Machine-learning estimates, not calculations

cubic LuMg (111) with a cubic YMg (100) overlayer was studied in ML-predicted r2SCAN+rVV10, where its ideal work of separation equals 1.86 J/m2.

β-Li3Sb (110) with a hexagonal close-packed osmium (0001) overlayer was studied in ML-predicted r2SCAN+rVV10 (remark: this method failed a lab check: work of separation), where its ideal work of separation equals 2.26 J/m2.

orthorhombic palladium monogermanide (011) with a tetragonal MnGa (001) overlayer was studied in ML-predicted r2SCAN+rVV10, where its ideal work of separation equals 2.67 J/m2.

orthorhombic Ag3Sn (001) with a hexagonal dysprosium (0001) overlayer was studied in ML-predicted r2SCAN+rVV10, where its ideal work of separation equals 2.49 J/m2.

Within ML-predicted r2SCAN+rVV10, face-centered cubic thorium (111) with a cubic PtAl (111) overlayer is found to have an ideal work of separation of 3.93 J/m2.

Within ML-predicted r2SCAN+rVV10, Cmcm Gd3NbO7(010) on I-43d Sc4C3(100) is found to have an ideal work of separation of 2.27 J/m2.

Within ML-predicted r2SCAN+rVV10, cubic hafnium nitride (100) with a cubic SrTl (100) overlayer is found to have an ideal work of separation of 1.43 J/m2.

Within ML-predicted r2SCAN+rVV10, I-43m Pd16S7(110) on Pnma TiSi(110) is found to have an ideal work of separation of 3.33 J/m2.